Output of a DFT surrogate for real and hypothetical materials (not calculations)

HgBe2Te3 [I-4m2]
functional: ML-r2SCAN+rVV10
predicted band-gap energy: 1.49 eV

monoclinic BaIr$_2$SnAs [P2$_1$/m, no. 11]
functional: ML-r2SCAN+rVV10
predicted band-gap energy: 0.00 eV

monoclinic Mg$_7$Zn$_5$Pb$_6$ [P2/m, no. 10]
functional: ML-DFT-r2SCAN
predicted band-gap energy: 0.00 eV

Zr3TiZn2In4Pt6 [P-3m1]
functional: ML-DFT-r2SCAN
predicted band-gap energy: 0.00 eV

Li4Co5Ge3O16 [P2]
functional: ML-r2SCAN+U
predicted band-gap energy: 1.81 eV

cubic Ac(AlH$_4$)$_3$ [Fm$\bar{3}$c, no. 226]
functional: ML-DFT-r2SCAN
predicted band-gap energy: 3.85 eV

rhombohedral ordered HfSi$_{0.875}$Sn$_{0.0625}$Ge$_{0.0625}$ [R$\bar{3}$m, no. 166]
functional: ML-DFT-r2SCAN
predicted band-gap energy: 0.00 eV

tetragonal CePt$_2$Si$_2$ [P4/nmm, no. 129]
functional: ML-DFT-r2SCAN
predicted band-gap energy: 0.00 eV